Surrogate-model predictions

compound & space group & system & functional & result \\
\hline
wurtzite AlN & - & zinc on the aluminum site beside carbon in place of one nitrogen atom & surrogate HSE06 & binding energy (positive if they attract) (between neutral defects) 1.06 eV \\
beta-Ga2O3 & C2/m & nearest-neighbor pair of a lithium atom at an interstitial site and strontium at a gallium site & ML-predicted HSE06 & binding energy of the neutral pair 3.91 eV \\
bixbyite In2O3 & Ia-3 & first-neighbour pair formed by one Ag atom in place of a host In atom and the V_O defect & estimated HSE06 & fixed-charge binding energy (q = +2) 0.82 eV \\
monoclinic HfO2 & - & interstitial N atom with Ba substituting for Hf as its nearest neighbour & estimated HSE06 & E_B (neutral) 3.23 eV \\